Compound	Symmetry	Case	Method	Surface formation energy [J/m²]
Ti3Ni2Au3	P-62m, #189	(10-10) face	ML-DFT (r2SCAN)	1.76